ML estimates for possibly hypothetical materials

* Au1 Cu2 Ti1 (space group P6₃/mmc), (101̄0) face: ML-GGA-PBEsol work function Φ 4.67 eV
* B6 Co8 La3 (space group Fmmm), (0 1 0) face: ML-r²SCAN work function Φ 2.67 eV
* Sc3 Te4 Tl1 (space group R3̄m), (101̄4) face: ML-r²SCAN work function Φ 3.63 eV
* Sc4Sb3Pd (space group P63/mmc), (0001) surface: ML-r²SCAN work function Φ 3.32 eV